Machine-learning estimates, not calculations

[estimated HSE06 hybrid DFT] 4H-SiC (space group P63mc), migration of the Sr(C)–V(C) pair, q = +2: migration barrier = 4.95 eV